a-Si₀.₆Al₀.₄OxNy (N/(N+O) = 0.37) by ML-r2SCAN (remark: a learned potential made the glass) => formation energy per atom (ΔE_f) -2.22 eV atom⁻¹
amorphous La57Si34Ta9 oxynitride with 40% N by ML-r2SCAN (remark: a learned potential made the glass) => formation energy per atom (ΔE_f) -2.57 eV atom⁻¹
a-Ti₀.₅₄Si₀.₄₆OxNy (N/(N+O) = 0.33) by ML-r2SCAN (remark: a learned potential made the glass) => formation energy per atom (ΔE_f) -2.26 eV atom⁻¹
amorphous As40Sc31Ta29 oxynitride with 40% N by ML-r2SCAN (remark: a learned potential made the glass) => formation energy per atom (ΔE_f) -2.02 eV atom⁻¹
amorphous Ge24Sb76 by ML-r2SCAN+D3 (remark: a learned potential made the glass) => formation energy per atom (ΔE_f) 0.00 eV atom⁻¹
a-Si₀.₅₄Al₀.₂₇Y₀.₁₉OxNy (N/(N+O) = 0.2) by ML-r2SCAN (remark: a learned potential made the glass) => formation energy per atom (ΔE_f) -2.72 eV atom⁻¹
a-Ga₁₂Ge₅₀S₈Se₃₀ by ML-r2SCAN+D3 (remark: a learned potential made the glass) => formation energy per atom (ΔE_f) -0.16 eV atom⁻¹
amorphous Si67Ca25Y5Al3 oxide by ML-r2SCAN (remark: a learned potential made the glass) => formation energy per atom (ΔE_f) -3.09 eV atom⁻¹
amorphous Si56Mg44 oxynitride with 40% N by ML-r2SCAN (remark: a learned potential made the glass) => formation energy per atom (ΔE_f) -2.14 eV atom⁻¹
a-Ga₀.₇₄Sc₀.₂₆O₁.₅ by ML-r2SCAN (remark: a learned potential made the glass) => formation energy per atom (ΔE_f) -2.57 eV atom⁻¹
a-Si₀.₈₃Sc₀.₁₇OxNy (N/(N+O) = 0.38) by ML-r2SCAN (remark: a learned potential made the glass) => formation energy per atom (ΔE_f) -2.24 eV atom⁻¹
a-Si₀.₆₄Y₀.₂₉Ti₀.₀₇O₁.₈₅₅ by ML-r2SCAN (remark: a learned potential made the glass) => formation energy per atom (ΔE_f) -3.18 eV atom⁻¹